Machine-learning estimates, not calculations

## monoclinic HfO2 [P21/c], complex of one F atom in an interstitial position and the Be-on-Hf substitution at nearest-neighbour separation
ML-predicted HSE06 results
remark: shallow levels aren't counted
E(-1/-3) − E_VBM: 2.35 eV

## hexagonal La2O3, first-neighbour pair formed by a single Sn atom replacing La and Ti on the La sublattice
ML-HSE06 results
remark: shallow levels aren't counted
transition level above valence band (-1/-2): 4.55 eV